Within ML-r2SCAN meta-GGA, Y2H4Se (R-3m) is found to have an estimated E_g (direct) of 1.82 eV.
Within ML-r2SCAN+rVV10, Be1 Ca2 Ge1 O12 Si3 Zn1 (P21, no. 4) is found to have a transverse elastic wave velocity v_t of 3.91 km s⁻¹.
Within ML-r2SCAN meta-GGA, Ag13 Au3 Cu4 Ge3 (Amm2, no. 38) is found to have an absorptive part of the interband relative permittivity at 5 eV of 4.66.
Within ML-r2SCAN meta-GGA, Ca4 Co1 Ga3 Hf4 P6 Pt14 (I-4m2, no. 119) is found to have a logarithmic volume derivative of the magnetic moment of 0.86.
Within ML-r2SCAN meta-GGA, Al1 Sc2 Sn1 (P21/m, no. 11) is found to have an absorptive part of the interband relative permittivity at 0.75 eV of 26.0.
Within ML-r2SCAN meta-GGA, Ca2 Cu1 F2 O2 (I4/mmm, no. 139) is found to have a volume of 12.3 Å³ per atom.
Germanium incorporated on the indium sublattice in Ag1 In1 S2 (I-42d, no. 122) (at the chemical potential limit most favorable to the defect) was studied in ML-r2SCAN with HSE06 band edges (remark: further charges may be stable), where its defect formation energy ΔH_D,q (q = +1, E_F = E_V) equals -0.57 eV.
B1 Ge1 Mn1 O5 (Cmme, no. 67) was studied in ML-r2SCAN+U, where its largest local spin moment inside an integration sphere equals 3.37 μ_B.